Machine-learning estimates, not calculations

* Zr3Si(110) [P4_2/n]/Nb2AlC(0001) [P6_3/mmc] interface: ML-r2SCAN+rVV10 work of separation (WoS) 4.3 J/m2
* Nb3Pt(111) [Pm-3n]/La2O2S(0001) [P-3m1] interface: ML-r2SCAN+rVV10 (remark: this method failed a lab check: work of separation) work of separation (WoS) 2.6 J/m2